Surrogate-model predictions

Formula, Case, Theory, Complex binding energy for total charge +1 [eV]
zinc-blende BAs, Be at an interstitial site immediately neighbouring the P-on-B substitution, estimated HSE06, 0.23